Caption: SNaB5O11F unit cell. ML-estimated forbidden gap: 6.03 electron-volts. Caption: Ca3Mn(CO)3 unit cell. ML-estimated Youngs modulus: 79 GPa. Caption: KY(MoO4)2 unit cell. ML-estimated thermal conductivity: 4.8 W/mK. Caption: Te3SN8 unit cell. ML-estimated forbidden gap: 2.24 electron-volts.